Estimates, from a fitted model

Columns: ML-estimated heat conductivity [W/(m K)]; ML-estimated formation enthalpy [eV per atom]
neodymium indium oxide Nd3In5O12 = 5.8 -2.62
Cs5In3Se7 = 0.61 -1.18
rubidium chromium selenide RbCrSe2 = 1.82 -1.01
TiMnBi = 4.38 -0.20
Sr2Si0.8Ge0.2 = 0.80 -0.45
iridium selenide Ir2Se3 = 6.8 -0.37
gallium selenide GaSe2 = 2.09 -0.61
Cu3NbS3Se = 2.98 -0.68
Pb2S4Sn = 0.79 -0.49
sodium beryllium nitride NaBeN = 10.7 -0.75
Na3.55Cs1.45GeAs3 = 0.91 -0.54
As3Ni = 16.2 -0.19
Mg4Ba3Bi4 = 1.89 -0.74
tantalum silver silicide TaAgSi = 9.9 -0.24
cerium samarium oxide Ce0.93Sm0.07O1.9 = 8.7 -3.81
Fe1.97Mg0.03SiO4 = 2.97 -2.21